Estimated by a model fitted to DFT

Calculations on Be-site Nb with an adjacent Be vacancy [+1] in wurtzite BeO with surrogate r2SCAN yield a long-range migration barrier of 2.66 eV. With ML-predicted HSE06, we obtain for Ca substituting for Ga with Sn occupying one Ga site as its nearest neighbour in monoclinic Ga2O3 a binding energy (positive if they attract) (Ca_Ga(-1) + Sn_Ga(+1) → Ca_Ga–Sn_Ga(0)) of 0.42 eV. Calculations on interstitial hydrogen next to an extra, interstitial lithium atom in quartz-type GeO2 with ML-HSE06 yield a binding energy at E_F = mid-gap of -0.64 eV. Calculations on P migration by the vacancy mechanism in TiO2 (space group I41/amd) (anatase, on O's site, paired with a vacancy of O, charge +1) with surrogate r2SCAN yield a migration barrier of 2.1 eV. Calculations on a complex of substitutional B on the Hf sublattice and Mg in place of one Hf atom in monoclinic HfO2 (space group P21/c) with estimated HSE06 yield a defect-pair binding energy for B_Hf(+1) + Mg_Hf(0) → B_Hf–Mg_Hf(+1) of 1.53 eV. Calculations on the nearest-neighbour pair of B substituting for Si and a single Ca atom replacing Si in Si2N2O (space group Cmc21) with surrogate HSE06 (remark: shallow levels aren't counted) yield an energy of the -1/-2 transition above the valence band top of 2.48 eV. With estimated HSE06, we obtain for S on the P sublattice in the first coordination shell of W occupying one In site in zinc-blende InP a charge-conserving binding energy for S_P(+1) + W_In(+1) → S_P–W_In(+2) of 0 eV. With ML-HSE06, we obtain for La on Y's site next to interstitial vanadium (V, which isn't a vacancy) in cubic Y2O3 (space group Ia-3) (remark: shallow levels aren't counted) a transition level above valence band (0/-1) of 5.19 eV. With ML-HSE06, we obtain for Ga on In's site next to Na on In's site in bixbyite In2O3 (space group Ia-3) a complex binding energy with E_F at the conduction band's bottom of 0.11 eV. Calculations on a complex of an extra N atom between lattice sites and In substituting for Si at nearest-neighbour separation in diamond cubic Si (space group Fd-3m) with ML-estimated HSE06 (remark: shallow levels aren't counted) yield a 0/-1 charge-state transition energy above the VBM of 1.12 eV. With ML-estimated HSE06, we obtain for a nearest-neighbor pair of a S atom occupying an O site and substitutional Na on the Si sublattice in α-quartz SiO2 (space group P3221) (remark: shallow levels aren't counted) a +2/+1 ionization level above the VBM of 2.11 eV. Calculations on the Ga_As-Sc_Ga pair in zinc-blende GaAs (space group F-43m) with estimated HSE06 yield a pair binding energy at total charge +1 of 0.32 eV. With ML-predicted HSE06, we obtain for Sr replacing a Ca atom beside As at a Ca site in CaF2 (space group Fm-3m) a stabilization energy of the pair in As_Ca(-3) + Sr_Ca(0) → As_Ca–Sr_Ca(-3) of 0.31 eV. Calculations on the Zn_In substitutional defect directly beside Re at a site normally held by In in CuAu-I ordered InGaAs2 (space group P-4m2) (an ordered alloy) with ML-predicted HSE06 yield a defect-pair binding energy for Re_In(+2) + Zn_In(-1) → Re_In–Zn_In(+1) of 0.46 eV. With estimated HSE06, we obtain for a complex of Cd substituting for Ga and a K_i interstitial in zinc-blende GaP a binding energy for Cd_Ga(-1) + K_i(+1) → Cd_Ga–K_i(0) of 0.52 eV. Calculations on the Sr_Ga substitutional defect and a single P atom replacing N on neighbouring sites in wurtzite GaN (space group P63mc) with ML-HSE06 yield a binding energy associated with P_N(0) + Sr_Ga(0) → P_N–Sr_Ga(0) of 0.08 eV. With surrogate HSE06, we obtain for a missing Al atom paired with an extra, interstitial O atom in α-Al2O3 a binding energy (positive if they attract) (v_Al(-3) + O_i(-2) → v_Al–O_i(-5)) of -1.02 eV. Calculations on migration of interstitial La in CdTe (space group F-43m) (zinc-blende, charge +3) with estimated r2SCAN yield an activation energy for migration of 1.08 eV. With estimated HSE06, we obtain for the nearest-neighbour configuration of a single K interstitial and an extra Li atom between lattice sites in zinc-blende SiGe (an ordered alloy) (remark: shallow levels aren't counted) a charge transition level (+2/0) below the conduction band minimum of 0.16 eV. With ML-predicted HSE06, we obtain for Fe_i [+1] in SnO (space group P4/nmm) (tetragonal) a rate-limiting migration barrier of 0.47 eV. With ML-r2SCAN, we obtain for the 0 state of vacancy-mediated Ti_Zn (V_Zn partner) in ZnTe (space group F-43m) (zinc-blende) a migration barrier of 1.4 eV. With ML-predicted HSE06, we obtain for O in place of one C atom next to interstitial Na in 4H-SiC an energy gain upon O_C(+1) + Na_i(+1) → O_C–Na_i(+2) of 0.03 eV. Calculations on a Mg_Zn substitution beside lanthanum substituting for indium in InGaZnO4 (space group P2/m) (an ordered alloy) with ML-HSE06 yield a binding energy (positive if they attract) (La_In(+1) + Mg_Zn(0) → La_In–Mg_Zn(+1)) of 0.02 eV. Calculations on a nearest-neighbor pair of the O vacancy and an In atom occupying a La site in hexagonal La2O3 with surrogate HSE06 yield a binding energy for In_La(0) + v_O(0) → In_La–v_O(0) of 0.77 eV. Calculations on the Al_W substitutional defect adjacent to substitutional Nb on the W site in 2H-WS2 (space group P63/mmc) with estimated HSE06 yield a E_B (neutral) of -0.25 eV. Calculations on Al on Zr's site next to Ba on Zr's site in monoclinic ZrO2 with surrogate HSE06 yield a binding energy evaluated at mid-gap of 0.57 eV. Calculations on the S-on-O substitution with C substituting for Hf as its nearest neighbour in Hf0.5Zr0.5O2 in hafnia's polar orthorhombic form, with Hf and Zr in alternate (001) planes with surrogate HSE06 (remark: shallow levels aren't counted) yield a transition level above valence band (-4/-5) of 5.54 eV. With ML-HSE06, we obtain for O on N's site next to interstitial Mn in wurtzite AlN (remark: shallow levels aren't counted) a transition level above valence band (0/-1) of 5.09 eV. Calculations on Zn on the C site paired with a C vacancy in rock-salt TiC with surrogate r2SCAN yield a hopping barrier for long-range diffusion of 4.34 eV. With ML-HSE06, we obtain for B in place of one C atom paired with a H_i interstitial in C (space group Fd-3m) a binding energy, neutral complex from neutral partners of 3.61 eV. Calculations on a complex of B replacing a Mg atom and an extra, interstitial Li atom in rock-salt MgO with ML-HSE06 yield a binding energy (attraction positive) for B_Mg(+1) + Li_i(+1) → B_Mg–Li_i(+2) of 0.31 eV. Calculations on a single Cu interstitial as a nearest neighbour of N substituting for O in rutile SnO2 (space group P42/mnm) with estimated HSE06 yield a binding energy for N_O(+4) + Cu_i(+2) → N_O–Cu_i(+6) of -2.17 eV.